Surrogate-model predictions

surrogate r2SCAN+rVV10 gives P63/mmc GaS(0001) on R-3m BaSiF6(11-20) a work of separation of 0.21 J/m². surrogate r2SCAN+rVV10 gives Cr₂AlC(0001) on a Ta₃Al₂C(100) substrate a work of separation of 4.87 J/m². surrogate r2SCAN+rVV10 gives In₂O₃(110) on a ZnWO₄(110) substrate a work of separation of 1.59 J/m². surrogate r2SCAN+rVV10 gives Y₄C₅(010) on a CdZnTe₂(100) [zincblende (110)] substrate (remark: this method failed a lab check: work of separation) a work of separation of 1.36 J/m².